## Cr2RuIr5 (space group Amm2), (010) surface
ML-r2SCAN meta-GGA results
surface formation energy: 2.90 J m⁻²

## (1 1 0)-oriented orthorhombic MnCoAs2 surface (space group Pmn21, No. 31)
ML-r2SCAN meta-GGA results
surface formation energy: 1.00 J m⁻²

## (0 1 1)-oriented orthorhombic Zr2NiCd surface (space group Pnma, No. 62)
ML-r2SCAN meta-GGA results
surface formation energy: 1.56 J m⁻²

## SeF4 (space group Pmma), (001) surface
ML-r²SCAN+rVV10 results
surface formation energy: 0.13 J m⁻²